Machine-learning estimates, not calculations

* monoclinic HfO2, La on the Hf site next to a vacancy on the Hf site: ML-estimated HSE06 binding energy (positive if they attract) (La_Hf(-1) + v_Hf(0) → La_Hf–v_Hf(-1)) 0.97 eV